# Machine-learning estimates for known or invented materials (not first-principles results)

ML-r2SCAN+U run on monoclinic BiIn7La24O48 (Cm, no. 8) finished: ΔEf = -3.28 eV/atom
an ML model of the study of a defect (r2SCAN, against HSE06's band edges) run on cubic GeIn4S4 (Pa-3, no. 205), nitrogen on the sulfur site (N_S) (remark: further charges may be stable) finished: formation energy of the defect with the Fermi level at mid-gap, under growth conditions that favour it = 2.60 eV
ML-r2SCAN meta-GGA run on monoclinic Al2BaGeO6 (C2/c, no. 15), (110) face finished: E_surf = 0.96 J m⁻²
ML-r2SCAN meta-GGA run on tetragonal Mg8O9V (I4/mmm, no. 139) (remark: without LO-TO splitting) finished: highest optical phonon frequency at Γ = 612 cm⁻¹
ML-r2SCAN meta-GGA run on orthorhombic La4N5Zr (Immm, no. 71), (105) face finished: E_surf = 0.77 J m⁻²
ML-r2SCAN meta-GGA run on TiFe3 (Pm-3m), (310) surface finished: work function = 3.99 eV
ML-HSE06 hybrid DFT run on cubic ordered InAs0.75P0.25 (P-43m, no. 215), carbon on the phosphorus site (C_P) (remark: further charges may be stable) finished: E(0/1−) - E_VBM = 0.03 eV
ML-r2SCAN meta-GGA run on BeAl2O4 (R-3), (01-12) surface finished: E_surf = 1.62 J m⁻²
ML-r2SCAN meta-GGA run on CoAl on Si(111), with Ag segregated at the interface finished: interfacial energy σ = 0.91 J m⁻²
ML-r2SCAN meta-GGA run on TaNi2Ga on GaN(10-10) finished: interfacial energy σ = 1.41 J m⁻²
ML-r2SCAN meta-GGA run on orthorhombic ordered CsNa0.5Li0.5Se (Ibam, no. 72) finished: electronic part of the relative permittivity at the r²SCAN level = 3.86
ML-r2SCAN+rVV10 run on monolayer ZrS3 on Nb2CS2 finished: work of adhesion W_adh for rigid separation = 0.29 J m⁻²